Read every value below as a machine-learned estimate of what the stated method would give, not as a calculation or measurement. Some random noise has been added.

For the segregation energy per dopant atom for the S_Si substitutional defect sitting between the Ti film and the Si(110) surface (remark: an idealized interface), the surrogate r2SCAN value is -3.5 eV.
Surrogate HSE06 puts the defect binding energy (pair and separate parts all uncharged, positive means bound) for a defect pair in zinc-blende ZnSe with one O atom in an interstitial position next to substitutional Al on the Zn site at 2.52 eV.
For the relaxed work of separation of a layer of Pd(111) on a substrate of SrSnO3(001) (orthorhombic perovskite structure) with 10.8 atoms/nm² of Cl sandwiched between them (remark: this method failed a lab check: a work of adhesion's change between two substrates), surrogate r2SCAN+rVV10 yields about 0.8 J/m2.
Here the interstitial trapping energy for one Co atom in an interstitial position added to a dopant-vacancy complex of composition SeV in Ge (Fd-3m) (remark: all defects neutral) is given by surrogate HSE06 as 3.0 eV.
